According to ML-r²SCAN, Ge(111) contacted by Pd₂Ge has a γ_int of 0.67 J/m^2.